These calculated values have been blurred a little, so none is exact

formula  space group  system  theory  remark  result
alpha-quartz SiO2  P3221  C on Si's site next to N on O's site  approximate HSE06  C_Si–N_O(+2) has rearranged away from the named sites  binding energy E$_b$ for (C$_\text{Si}$–N$_\text{O}$)$^{2+}$ from C$_\text{Si}^{+}$ + N$_\text{O}^{+}$ (> 0 is attractive) 1.99 eV
baddeleyite-type hafnium oxide  -  defect pair of a Sn-on-Hf substitution and Li in an interstitial position  approximate HSE06  -  binding energy E$_b$ for (Sn$_\text{Hf}$–Li$_\text{i}$)$^{-}$ from Sn$_\text{Hf}^{2-}$ + Li$_\text{i}^{+}$ (> 0 is attractive) 0.82 eV
zinc-blende indium phosphide  #216  defect pair of a S-on-P substitution and an In monovacancy  approximate HSE06  S_P–v_In can rearrange into a lower defect; v_In(0) can rearrange into a lower defect; the host may rearrange around v_In(0); v_In can rearrange into a lower defect  binding energy E$_b$ for neutral pair from neutral constituents (> 0 is attractive) 1.61 eV
zinc-blende gallium antimonide  #216  defect pair of a Te-on-Sb substitution and a Sb monovacancy  approximate HSE06  the host may rearrange around Te_Sb–v_Sb(+2); Te_Sb–v_Sb can rearrange into a lower defect; v_Sb can rearrange into a lower defect  binding energy E$_b$ for (Te$_\text{Sb}$–V$_\text{Sb}$)$^{2+}$ from Te$_\text{Sb}^{+}$ + V$_\text{Sb}^{+}$ (> 0 is attractive) 0.46 eV
diamond (carbon)  -  defect pair of substitutional As and substitutional Si  approximate HSE06  -  binding energy E$_b$ for (As$_\text{C}$–Si$_\text{C}$)$^{-}$ from As$_\text{C}^{0}$ + Si$_\text{C}^{0}$ + e⁻ (> 0 is attractive) -0.44 eV
diamond cubic Si  Fd-3m  N on Si's site next to interstitial N  approximate HSE06  -  binding energy E$_b$ for Fermi level in the middle of the gap (> 0 is attractive) 2.19 eV
β-Ga2O3  C2/m  Sn on Ga's site next to Sn on Ga's site  approximate HSE06  -  binding energy E$_b$ for neutral pair from neutral constituents (> 0 is attractive) -0.49 eV
alpha-Al2O3  R-3c  Ge on Al's site next to Zr on Al's site  approximate HSE06  -  binding energy E$_b$ for Fermi level in the middle of the gap (> 0 is attractive) -0.46 eV
4H-silicon carbide  #186  defect pair of a P-on-Si substitution and a S-on-C substitution  approximate HSE06  -  binding energy E$_b$ for (P$_\text{Si}$–S$_\text{C}$)$^{3+}$ from P$_\text{Si}^{+}$ + S$_\text{C}^{2+}$ (> 0 is attractive) -1.68 eV
monoclinic zirconia  #14  defect pair of a La-on-Zr substitution and F in an interstitial position  approximate HSE06  the host may rearrange around La_Zr–F_i(0); the host may rearrange around F_i(0); F_i can rearrange into a lower defect  binding energy E$_b$ for (La$_\text{Zr}$–F$_\text{i}$)$^{0}$ from La$_\text{Zr}^{0}$ + F$_\text{i}^{0}$ (> 0 is attractive) 2.68 eV
HfZrO4  Pc  C on O's site next to Y on Hf's site, an ordered alloy  approximate HSE06  the host may rearrange around C_O–Y_Hf(+5); C_O–Y_Hf(+5) may not be converged; the host may rearrange around C_O(+6); C_O(+6) may not be converged; the host may rearrange around Y_Hf(+1)  binding energy E$_b$ for Fermi level at the host's own trapped hole's level (> 0 is attractive) 0.27 eV
α-tin monoxide  #129  defect pair of a N-on-O substitution and a Na-on-Sn substitution  approximate HSE06  -  binding energy E$_b$ for (N$_\text{O}$–Na$_\text{Sn}$)$^{2-}$ from N$_\text{O}^{-}$ + Na$_\text{Sn}^{-}$ (> 0 is attractive) -0.81 eV
InGaZnO4  P2/m  Hf on In's site next to interstitial F, an ordered alloy  approximate HSE06  Hf_In–F_i can rearrange into a lower defect; F_i can rearrange into a lower defect  binding energy E$_b$ for neutral pair from neutral constituents (> 0 is attractive) 2.19 eV
hexagonal gallium nitride  -  defect pair of an In-on-Ga substitution and a Mn-on-Ga substitution  approximate HSE06  -  binding energy E$_b$ for neutral pair from neutral constituents (> 0 is attractive) -0.06 eV
zircon-type hafnium silicate  -  defect pair of an Al-on-Si substitution and H in an interstitial position  approximate HSE06  -  binding energy E$_b$ for (Al$_\text{Si}$–H$_\text{i}$)$^{2-}$ from Al$_\text{Si}^{-}$ + H$_\text{i}^{-}$ (> 0 is attractive) -0.32 eV
zinc-blende Si$_{0.5}$Ge$_{0.5}$  -  defect pair of a C-on-Si substitution and a C-on-Si substitution, alloy in an ordered configuration  approximate HSE06  C_Si–C_Si can rearrange into a lower defect; C_Si(0) can rearrange into a lower defect  binding energy E$_b$ for (C$_\text{Si}$–C$_\text{Si}$)$^{0}$ from C$_\text{Si}^{0}$ + C$_\text{Si}^{0}$ (> 0 is attractive) -0.39 eV
bixbyite In2O3  Ia-3  C on O's site next to Hf on In's site  approximate HSE06  C_O–Hf_In(+2) has rearranged away from the named sites  binding energy E$_b$ for (C$_\text{O}$–Hf$_\text{In}$)$^{2+}$ from C$_\text{O}^{2+}$ + Hf$_\text{In}^{+}$ + e⁻ (> 0 is attractive) -0.39 eV
wurtzite ZnO  P63mc  Al on Zn's site next to a vacancy of O  approximate HSE06  -  binding energy E$_b$ for (Al$_\text{Zn}$–V$_\text{O}$)$^{3+}$ from Al$_\text{Zn}^{+}$ + V$_\text{O}^{2+}$ (> 0 is attractive) -1.19 eV
anatase titanium dioxide  -  defect pair of a N-on-O substitution and H in an interstitial position  approximate HSE06  -  binding energy E$_b$ for neutral pair from neutral constituents (> 0 is attractive) 3.05 eV